Properties predicted by machine learning:

Calculations on monoclinic Na$_5$Sr$_2$Y$_2$NpPaS$_{12}$ in Cc, #9 with ML-r2SCAN+rVV10 yield a v$_m$ of 2.83 km/s.